Surrogate-model predictions

With surrogate r2SCAN+rVV10, we obtain for a P6₃/mmc Zr (101̄1)/Pnma Mg₂SiO₄ (100) junction (remark: this method failed a lab check: work of separation) an ideal work of separation of 1.42 J/m2. With surrogate r2SCAN+rVV10, we obtain for a P2₁3 PtAl (110)/Pnma FeB (110) junction an ideal work of separation of 2.74 J/m2. Calculations on R-3 MgPSe3(0001) on P63/mmc WSe2(0001) with surrogate r2SCAN+rVV10 yield an ideal work of separation of 0.27 J/m2. Calculations on Pnma ZrPtGe(001) on I4/mmm Ba2PbO4(110) with surrogate r2SCAN+rVV10 (remark: this method failed a lab check: work of separation) yield an ideal work of separation of 2.45 J/m2. Calculations on an I4/mmm K₂UO₄ (001)/R3̄m Ca₂PI (101̄4) junction with surrogate r2SCAN+rVV10 yield an ideal work of separation of 0.68 J/m2. With surrogate r2SCAN+rVV10, we obtain for a P4₂/mnm MnO₂ (100)/P2₁/c As₂S₃ (010) junction an ideal work of separation of 0.51 J/m2. With surrogate r2SCAN+rVV10, we obtain for a Fm3̄m DyH₂ (110)/I4/mmm TiGa₃ (112) junction an ideal work of separation of 1.83 J/m2. With surrogate r2SCAN+rVV10, we obtain for a P6₃/mmc Mg (0001)/Fm3̄m LiI (111) junction (remark: this method failed a lab check: work of separation) an ideal work of separation of 0.24 J/m2. With surrogate r2SCAN+rVV10, we obtain for Cu(111) on N-ended Ti3AlN(001) (antiperovskite structure) (remark: this method has passed no lab check, and failed one on pairs that react) an ideal work of separation of 2.57 J/m2. Calculations on ZrO₂ (101) (tetragonal zirconia type) with a Zn (0001) overlayer with surrogate r2SCAN+rVV10 (remark: this method failed a lab check: a work of adhesion's change between two substrates) yield an ideal work of separation of 0.5 J/m2. With surrogate r2SCAN+rVV10, we obtain for Ti-terminated orthorhombic perovskite-structured CaTiO₃ (010) with a RuAl (110) overlayer (remark: this method failed a lab check: a work of adhesion's change between two substrates) an ideal work of separation of 1.75 J/m2. With surrogate r2SCAN+rVV10, we obtain for a P6/mmm YSi₂ (101̄0)/Pm3̄m CuAu₃ (100) junction an ideal work of separation of 3.27 J/m2.